Surrogate-model predictions

1. interface between Na(110) and La2SiO5(100): surrogate r2SCAN+rVV10 (remark: this method failed a lab check: a work of adhesion's change between two substrates) reversible work per unit area to separate the interface into two free surfaces 0.7 J m⁻²
2. R-3m NaInS2(10-14) on Fm-3m K2Te(110): surrogate r2SCAN+rVV10 work per unit area to separate the interface into two free surfaces 0.4 J m⁻²